Learned estimates of DFT results for known or invented materials (not calculations)

[ML-RPBE] Co2Au2Ge in P-3m1, (01-11) surface: CH3 adsorption energy using the revised PBE functional of Hammer, Hansen and Nørskov = 0.98 eV
[an ML model of the study of adsorption in HSE06 (starting from r2SCAN's structures)] tetragonal Ti2NbAl5 (110) surface in P4/mbm: adsorption energy E_ads of CO calculated with the HSE06 hybrid functional = -2.15 eV
[an ML model of the study of adsorption in HSE06+D4 (starting from r2SCAN's structures)] orthorhombic LaRhGe2 (131) surface in Cmcm: ΔE_ads(OH) at the HSE06-D4 level = -1.27 eV
[an ML model of the study of adsorption in HSE06 (starting from r2SCAN's structures)] Au7ZnAl2 in R-3m, (11-20) surface: HSE06 adsorption energy of S = -0.90 eV